Estimated by a model fitted to DFT

CdTe (F-43m), S in interstitial configuration carrying total charge 0, zinc-blende by surrogate HSE06 => long-range migration barrier 0.64 eV
La2O3 (P-3m1), Sc migration by the interstitial mechanism, hexagonal, charge +3 by ML-estimated r2SCAN => migration energy 1.35 eV
BN, Ba interstitial with charge +2, hexagonal by ML-estimated r2SCAN => energy barrier for diffusion (excluding formation) 0.49 eV
SiC (P63mc), Co_int^+2, 4H by surrogate r2SCAN => hopping barrier for long-range diffusion 2.33 eV
Y3Al5O12 (Ia-3d), Sn(i) [0], garnet by ML-estimated HSE06 => long-range migration barrier 0.65 eV
Sc2O3, Ni_Sc–V_Sc pair, q = -4, bixbyite by ML-predicted r2SCAN => migration barrier 2.17 eV
bulk 2H-MoS2 (P63/mmc, hexagonal), vanadium interstitial migration, +2 charge state by estimated DFT-r2SCAN => migration barrier 1.39 eV
TiO2 (P42/mnm), vacancy-mediated Se diffusion, rutile, on O's site, paired with a vacancy of O, charge +2 by ML-estimated r2SCAN => migration enthalpy 2.07 eV
germanium, Ni interstitial in the +1 charge state by ML-HSE06 => hopping barrier for long-range diffusion 0.18 eV
InGaZnO4, interstitially diffusing Nb, q = +2, ordered crystalline by ML-estimated HSE06 => migration barrier 1.17 eV
Si (Fd-3m), interstitial Cr diffusion, diamond-cubic, charge +3 by ML-estimated r2SCAN => migration enthalpy 1.33 eV
Al2O3 (C2/m), Sc in interstitial configuration carrying total charge +3, θ-phase by ML-predicted HSE06 => diffusion barrier 1.16 eV
ZnO (P63mc), mobile interstitial In, q = +3, wurtzite by ML-estimated r2SCAN => migration barrier 1.12 eV
AlN, substitutional Mn on the Al sublattice diffusing with a Al vacancy with charge +1, wurtzite by ML-r2SCAN => energy barrier for diffusion (excluding formation) 3.04 eV
ZnSe (F-43m), interstitial Fe atoms [0], zinc-blende by ML-HSE06 => migration barrier 0.52 eV
In0.5Ga0.5As, with In and Ga in alternate (001) planes (the real alloy is mostly random), interstitial Pt atoms carrying total charge +1 by surrogate r2SCAN => migration barrier 0.44 eV
CaF2 (Fm-3m), Y substituting Ca and migrating via a Ca vacancy, q = -1, fluorite-type by surrogate r2SCAN => diffusion barrier 2.77 eV
MgO (Fm-3m), Y_Mg-V_Mg pair with charge -1, rock-salt by ML-HSE06 => migration barrier 2.9 eV
tetragonal SrTiO3, Si interstitial, q = +2 by estimated r2SCAN => kinetic barrier to long-range diffusion 1.25 eV
zircon-type ZrSiO4, vanadium hopping between interstitial positions, doubly positive by ML-estimated HSE06 => migration barrier 0.9 eV
HfO2 (Pca21), vanadium migration by the interstitial mechanism, polar orthorhombic, charge +3 by estimated hybrid DFT (HSE06) => migration barrier 2.63 eV
fluorite-type CoSi2, substitutional B on the Co sublattice diffusing with a Co vacancy by estimated r2SCAN => energy barrier for diffusion (excluding formation) 2.48 eV
TaN (P-6m2), nickel hopping via vacancies, WC-type, on N's site, paired with a vacancy of N by surrogate r2SCAN => hopping barrier for long-range diffusion 4.6 eV
Au (Fm-3m), He interstitial, fcc by ML-estimated r2SCAN => diffusion barrier 0.19 eV
ZnS (F-43m), migration of interstitial Sb, zinc-blende, charge -1 by ML-predicted r2SCAN => migration barrier 0.75 eV
tetragonal ZrO2, Na interstitial, q = +1 by ML-predicted r2SCAN => diffusion barrier 1.98 eV
BeO (P63mc), vacancy-mediated Ge diffusion, wurtzite, on Be's site, paired with a vacancy of Be, charge -2 by ML-estimated r2SCAN => diffusion barrier 2.23 eV
Hf0.5Zr0.5O2 in hafnia's polar orthorhombic form, with Hf and Zr in alternate (001) planes, diffusing Ta interstitials with charge +2 by ML-predicted r2SCAN => migration barrier 2.37 eV
YOF, 0 state of mobile interstitial Ar, rhombohedral by surrogate HSE06 => rate-limiting migration barrier 1.32 eV
wurtzite GaN, -4 state of the Sr_Ga–V_Ga complex by ML-estimated r2SCAN => diffusion barrier 2.58 eV
SnO2 (P42/mnm), interstitial tantalum diffusion, rutile, charge +4 by ML-estimated HSE06 => migration energy 1.38 eV
GaSb (F-43m), vacancy-mediated titanium diffusion, zinc-blende, on Ga's site, paired with a vacancy of Ga, charge +1 by ML-estimated r2SCAN => hopping barrier for long-range diffusion 1.72 eV